Estimates, from a fitted model

Each compound, then its ML-estimated band gap energy [eV]
Dy(SbS2)3 | 1.27
Mg₀.₉₅Cd₀.₀₅F₂ | 10.98
CuLi₃AsCO₇ | 3.39
Co₂BiNdO₆ | 1.06
Cs₂AgBiBr₅.₉I₀.₁ | 2.16
PtK₂O₃ | 1.39
K₀.₄Cs₁.₆Te | 3.15
Ba₀.₂Sr₀.₈TaNO₂ | 2.13
CuSbPbS0.14Se2.86 | 0.91
Cd₃AsSe₄I (P6₃mc, #186) | 2.13
Ca3HO4 | 5.79
Ba₂As₀.₆₄Bi₁.₃₆Se₅ | 0.99
FeIn₂Sr₆N₇ | 0.91
Lu6AlPRe2O17 | 2.03
SmRbGeS₄ | 3.14
InAs₀.₉Si₀.₁ | 0.49
Sn₃SrSeO₁₀ | 3.58
Sn₃SrNa₂S₈ | 2.12
KSrPSe4 | 2.76
Sm₂SrBa₂Br₂O₅ | 4.56
Y2S2.98Se0.02 | 2.90
Sb₂SeCl₂O₁₁ | 4.05
MnGe2H2O4 | 3.18
Bi₂SrGeSe₆ | 0.92